Properties predicted by machine learning (not simulated directly).

| formula | symmetry | system | theory | remark | result |
|---|---|---|---|---|---|
| CeMnRuGe2 | I-4m2 | - | ML-r2SCAN+rVV10 | - | bulk modulus 114 GPa |
| Th₂CoHgRh | P4/nmm, no. 129 | - | ML-r2SCAN | - | bulk modulus 98 GPa |
| MgRuF₆ | R-3, no. 148 | (21-31) face | ML-r2SCAN | - | surface energy 0.6 J/m² |
| Sc3CoC4 on AlGaN2(000-1) | - | - | ML-r2SCAN with HSE06 band edges | this method failed a lab check | electron barrier 1.6 eV |
| strontium nickel niobate | P-3m1, no. 164 | neutral oxygen vacancy, in the oxygen-rich limit | ML-r2SCAN+U | - | formation energy 6.0 eV |
| ZrSiS/PtTe₂ monolayer contact | - | - | ML-r2SCAN+rVV10 | - | unrelaxed work of separation 0.3 J/m² |
| crystalline MoW on amorphous ZrO2 with 7 O/nm² between them | - | - | ML-r2SCAN | a learned potential made the glass; this method failed a lab check | effective work function 4.3 eV |
| K₂MnSi₂Cl | P6₃/mmc, no. 194 | - | ML-r2SCAN+rVV10 | - | predicted band gap 0.0 eV |
| LuZrF₇ | P2₁, no. 4 | - | ML-r2SCAN0 | - | static dielectric constant 7 |
| Rh (001)/scheelite-type LiYF₄ (112) | - | - | ML-r2SCAN+rVV10 with HSE06 band edges | - | electron barrier 4.5 eV |
| NbIr (110) on TiN (100) | - | - | ML-r2SCAN+rVV10 | this method failed a lab check | work of separation 2.9 J/m² |
| epsilon-tungsten semicarbide | - | neutral tungsten vacancy, in the tungsten-rich limit | ML-r2SCAN | - | formation energy 1.4 eV |